{"compound": "Ni2TiO4", "space_group": "P4322", "system": "Ni migration by the vacancy mechanism, charge: 2, path: the easiest", "method": "ML-HSE06 on a learned potential's paths", "diffusion barrier [eV]": 0.72}
{"compound": "monolayer Bi2Se3 on AuIn2(111)", "method": "ML-r2SCAN+rVV10 with HSE06 band edges", "remark": "this method failed a lab check", "φ_Bn [eV]": -0.85}
{"compound": "Ta₂Cd₃In₂Cu₃O₁₄(010) surface", "space_group": "Pmc2₁", "method": "ML-r2SCAN meta-GGA", "IP [eV]": 5.93}
{"compound": "AlNbO4", "space_group": "Pbcn", "method": "ML-HSE06 hybrid DFT", "predicted E_gap [eV]": 4.34}
{"compound": "film of RuAl₂(111) [Fddd] on SnS₂(0001) [P3̄m1]", "method": "ML-r2SCAN+rVV10 with HSE06 band edges", "valence band discontinuity ΔE_v (positive if higher in RuAl₂) [eV]": 2.06}
{"compound": "CuGa₂AlS₄", "space_group": "I4̄", "method": "ML-r2SCAN meta-GGA", "bulk modulus B_0 [GPa]": 75}
{"compound": "GaN–a-B₀.₇Lu₀.₃O₀.₉₁N₀.₃₉ interface", "method": "ML-r2SCAN with hybrid band edges", "remark": "a learned potential made the glass; this method failed a lab check", "conduction-edge offset (barrier for electrons) [eV]": 2.97}
{"compound": "Ca₂₁Y₂₃Cu₈RuPt₁₄", "space_group": "P1", "method": "ML-r2SCAN meta-GGA", "predicted E_gap [eV]": 0.00}
{"compound": "AsS₂", "space_group": "P1̄", "method": "ML-HSE06 hybrid DFT", "predicted E_gap [eV]": 2.11}
{"compound": "palladium (Pd)", "space_group": "P6₃/mmc", "system": "dilute Ir impurity", "method": "ML-r2SCAN meta-GGA", "E_sol relative to the pure solute element [eV]": 0.34}
{"compound": "chalcopyrite AlGaP₂", "system": "P antisite on the Al site", "method": "ML-DD-RSH-CAM", "remark": "further charges may be stable", "transition level ε(+/0) measured from the VBM [eV]": 1.57}
{"compound": "MgCd4Te5", "space_group": "R3m", "system": "Cr on Mg's site", "method": "ML-HSE06 hybrid DFT", "remark": "further charges may be stable", "transition level ε(+/0) measured from the VBM [eV]": 0.07}
{"compound": "RbNaB₂Cl₈", "space_group": "R3̄m", "method": "ML-r2SCAN+rVV10", "ΔE_f [eV/atom]": -1.56}
{"compound": "HfIr3 on BeTe(110)", "method": "ML-r2SCAN meta-GGA", "interfacial energy [J m-2]": 0.94}
{"compound": "crystalline MoAlN₂/a-HfSiO₄ stack, interfacial oxygen 2 nm⁻²", "method": "ML-r2SCAN meta-GGA", "remark": "a learned potential made the glass; this method failed a lab check", "effective gate work function φ_m,eff [eV]": 4.49}
{"compound": "Ru(0001) in contact with Al₂SiO₅(101)", "method": "ML-r2SCAN+rVV10 with HSE06 band edges", "φ_Bn [eV]": 2.93}